Calculated results with some random noise added

formula  system  theory  -1/-2 level relative to the VBM [eV]
monoclinic HfO2  aluminum substituting for hafnium paired with a titanium atom occupying a hafnium site  approximate HSE06  4.14